Surrogate-model predictions for materials that may not exist (not first-principles results).

[ML-r²SCAN+rVV10] amorphous Ge45Se48Mg7 (remark: a learned potential made the glass): Young's modulus E = 32.8 GPa
[ML-HSE06] Y2O(SO4)2·8H2O [P-1, No. 2]: estimated E_gap = 7.38 eV
[ML-r²SCAN+rVV10] Fr2CeGe2S4Cl4 [Pnma, No. 62]: average electron effective mass = 29 m_0
[ML-r²SCAN] Mg2ScPaN4 [P21, No. 4], (10-1)-oriented surface: ionisation energy = 3.76 eV
[ML-r²SCAN+rVV10 with HSE06 band edges] ZrRu(100)/hexagonal MoS2(0001) interface (remark: this method failed a lab check): n-type Schottky barrier = 0.60 eV
[ML-r²SCAN] NbCr2/Ga2AsP(001) Schottky junction: interfacial energy σ = 0.57 J m⁻²
[ML-r²SCAN] CsCl-type ZrIr, (211)-oriented surface: work function Φ = 3.61 eV
[ML-r²SCAN+rVV10] Bi2Mg15Te12 [P3m1, No. 156] (remark: without LO-TO splitting): highest phonon wavenumber at q = 0 (without LO–TO splitting) = 308 cm^-1
[ML-r²SCAN+rVV10] film of Cs2GeF6(110) on Mg(0001), lattice match 4 (remark: this method failed a lab check): separation work = 0.37 J m⁻²
[ML-r²SCAN] Cs2HfO3(SeO3) [Pnma, No. 62], T = 300 K: isotope-pure lattice thermal conductivity (LTC) = 0.73 W/m·K
[ML-r²SCAN with HSE06 band edges] VIr on Si(111), with segregated Ag (remark: this method failed a lab check): n-type Schottky barrier = 0.60 eV
[ML-r²SCAN+rVV10] Ba2AuInTe5 [Cmc21, No. 36], (110)-oriented surface: surface formation energy = 0.43 J m⁻²